Estimated by a model fitted to DFT

Within ML-predicted HSE06, Pd(i) [+2] in SnO in P4/nmm (tetragonal) is found to have a migration barrier of 0.94 eV.